Output of a DFT surrogate for known or invented materials (not calculations):

When the Ga_Ca–Ca_Ga double antisite in Ca<sub>3</sub>GaAs<sub>3</sub> (space group P6<sub>3</sub>/m) (charge: 0) is calculated with ML-r2SCAN+rVV10, the antisite pair formation energy (nearby sites) is 2.85 eV. We ran ML-r2SCAN+rVV10 with HSE06 band edges on the InN(11-20) [P6<sub>3</sub>mc]/HfO<sub>2</sub>(100) [P4<sub>2</sub>/nmc] heterointerface, lattice match 3 and found that its barrier height for holes going from the film to the substrate is 1.76 eV. When SnSb<sub>4</sub>Te<sub>7</sub> (space group P2<sub>1</sub>/m) is calculated with ML-r2SCAN+rVV10, the formation energy is -0.14 eV atom⁻¹. We ran ML-HSE06 + spin-orbit coupling on the In<sub>0.125</sub>Ga<sub>0.875</sub>P/Hg<sub>0.6875</sub>Cd<sub>0.3125</sub>S<sub>0.8125</sub>Te<sub>0.1875</sub> heterojunction, strained to GaSb (001) (remark: this method failed a lab check) and found that its barrier height for holes going from the first layer to the second layer is 0.41 eV.